Surrogate-model predictions

1. scandium monosulfide (100) on ZrPtGe(101): surrogate r2SCAN+rVV10 work of separation 1.8 J/m²
2. titanium nitride (001) bonded to V-terminated vanadium diboride (0001): surrogate r2SCAN+rVV10 (remark: this method has passed no lab check, and failed one on pairs that react) work of separation 3.2 J/m²